Wherever a method is named below, the value is a machine-learned estimate of what it would give, not a calculation or measurement. Some random noise has been added.

The predicted E_b for neutral pair from neutral constituents (positive means attraction) for a defect pair of a substitutional Ga impurity and B in an interstitial position (Ga_Si–Bᵢ) in silicon-I, using ML-HSE, is 1.9 eV.
The ML-r²SCAN data give the relaxed work of separation for the beryllium(0001)/B-terminated niobium diboride (0001) (aluminium diboride type) boundary decorated with 5.2 S atoms per square nanometre (remark: not checked against measurements) as about 0.1 J/m^2.
The ML-HSE data give the complex binding energy for neutral defects (positive if bound) for a defect pair of an interstitial Co atom and an interstitial O atom in zinc blende Si₀.₅Ge₀.₅ (F4̄3m, no. 216, long-range-ordered alloy) as about 0.4 eV.
For the H_i defect in the interfacial region of antimony (arsenic type)/germanium(110) (remark: an idealized interface), ML-r²SCAN gives the segregation energy (minimum dopant energy over interface sites minus its energy within the semiconductor) as about -1.0 eV.
The ML-HSE result for the binding energy (neutral defects, positive means attraction) of Cu at an interstitial site complexed with O at an interstitial site in zincblende ZnS (No. 216) is 2.3 eV.
With ML-r²SCAN, the segregation energy (final minus initial energy as the dopant leaves the semiconductor interior for the best interface site) for magnesium on silicon(001) with substitutional Sn on the Si site at the interface (remark: an idealized interface) is about -0.9 eV.
System: the tungsten(110)/Sr-terminated SrVO$_{3}$(001) (cubic perovskite type) boundary decorated with H at a coverage of 0.92 ML (remark: not checked against measurements); functional: ML-r²SCAN; relaxed work of adhesion: 0.3 J/m^2.
With the ML-HSE functional, the complex binding energy for neutral pair from neutral constituents (energy cost of separating the pair) for Br on O's site next to interstitial Cr in HfO2 (Pca21) works out to 0.1 eV.
Checked the ML-r²SCAN solute segregation energy (energy with the dopant at its preferred interface site less that with it in the semiconductor) for the Si_Ge substitutional defect at the interface that germanium(111) forms with zirconium monosilicide (remark: an idealized interface) and got 0.22 eV.
We report the ML-HSE interstitial-to-cluster binding energy for diamond-cubic Ge (Fd-3m) containing interstitial Cr attached to a monovacancy with one Sb substituted in its first shell (remark: all defects neutral) as about 3.4 eV.
The ML-r²SCAN value of the dopant segregation energy for an interstitial Zr atom at the buried interface of aluminum-covered SiGe(110) (remark: an idealized interface) is -1.78 eV.
For Ag on B's site next to Mo on B's site in BN (F-43m), we find the ML-HSE binding energy of the complex for neutral pair from neutral constituents (energy cost of separating the pair) to be 1.24 eV.
For a pair made of iron replacing germanium and a nickel interstitial (Fe_Ge–Ni_i) in zincblende Si0.5Ge0.5 (compositionally ordered alloy), the binding energy (positive if they attract) (between neutral defects) at the ML-HSE level of theory is about 1.5 eV.
In ML-r²SCAN, the minimum segregation energy (interface minus semiconductor interior, at the most favourable site) associated with vanadium nitride on silicon(110) with interstitial Pd at the interface (remark: an idealized interface) is -0.4 eV.
Estimated relaxed separation energy per unit area for the nickel(111)/zirconia(001) (tetragonal zirconia structure) interface with F at a coverage of 0.20 ML (remark: not checked against measurements) (ML-r²SCAN): 1.45 J/m^2.
System: a vacancy on the W sublattice and a single Te atom replacing S side by side in tungsten disulfide monolayer; functional: ML-HSE; complex binding energy (sum of the two neutral formation energies minus that of the neutral pair): 1.4 eV.
The ML-r²SCAN data give the work of separation after relaxation for the tungsten(110)-on-Ta-terminated tantalum nitride (10$\bar{1}$2) (tungsten carbide structure) interface carrying 3.5e14 H atoms per square centimetre (remark: not checked against measurements) as 3.9 J/m^2.
